Learned estimates of DFT results for possibly hypothetical materials:

Task: estimate the ML-HSEsol result for Bi3PaBa2 (Fddd).
Answer: low-frequency dielectric constant 26.9

Task: estimate the ML-DFT (r2SCAN) result for AlRbP2O7 (P-1).
Answer: low-frequency dielectric constant 6.6

Task: estimate the ML-hybrid DFT (HSE06) result for Ti3ThO8 (P2/c).
Answer: low-frequency dielectric constant 39.8

Task: estimate the ML-r2SCAN and HSE06 result for Hf2VCu6AsO13 (Cm).
Answer: low-frequency dielectric constant 14.4